Machine-learning estimates, not calculations

crystal; system; method; E_bind (positive means attraction) for (P_{Hf}–Ta_{Hf})⁻⁴ formed from P_{Hf}⁻³ + Ta_{Hf}⁻¹ [eV]
baddeleyite-type HfO₂; Ta–P complex (Ta_{Hf}–P_{Hf}); estimated HSE06; 0.02